Rough figures, taken from calculations and perturbed at random

formula & case & theory & remark & energy lowering upon pairing, Nb_Hf(+1) + v_Hf(-4) → Nb_Hf–v_Hf(-3) [eV] \\
\hline
m-HfO2 & single Hf vacancy in the first coordination shell of Nb on the Hf sublattice & approximate HSE06 & Nb_Hf–v_Hf can rearrange into a lower defect; v_Hf(-4) may not be converged & 1.52 \\